Q: What does ML-r2SCAN+rVV10 give for yttrium manganese sulfide (Y6MnS5) [#12]?
A: The plasmonic FOM (−Re ε/Im ε) at 633 nm is 0.19.